Compound  Symmetry  System  Theory  Remark  Result
GaSb/Cd0.9375Mg0.0625Se on AlAs0.25P0.75(110)  -  -  ML-HSE06 + SOC  this method failed a lab check  conduction band step from GaSb to Cd0.9375Mg0.0625Se -0.48 eV
MnNiPd6  Amm2  -  ML-DFT-r2SCAN  -  estimated bandgap 0.00 eV
KZn2(BO3)Cl2  R32  lithium substitutional on zinc (Li_Zn), in the growth that favours it most  ML-r2SCAN with HSE06 band edges  further charges may be stable  defect formation energy E^f for a mid-gap Fermi level 0.54 eV
HgZn3S4  Pmn21  (010) surface, from the bulk band edges  ML-DFT-HSE06  -  VBM depth below vacuum 6.52 eV
ordered Mg0.2Hg0.8Te  I-4m2  fluorine substitutional on tellurium (F_Te), in the growth that favours it most  ML-r2SCAN+rVV10 with HSE06 band edges  further charges may be stable  defect formation energy E^f for a mid-gap Fermi level 1.58 eV
Bi3B8SbW4  Imma  (211) face  ML-DFT-r2SCAN  -  work function 4.42 eV
trigonal Te(10-10) on orthorhombic GeAsSe(001)  -  -  ML-r2SCAN+rVV10  this method failed a lab check  W_sep 0.23 J/m2
a-Te-S-Sn-Si (34 at.% S, 24 at.% Sn and 3 at.% Si, balance Te)  -  -  ML-r2SCAN with HSE06's shift  a learned potential made the glass; this method failed a lab check  estimated optical band gap (Tauc) 0.55 eV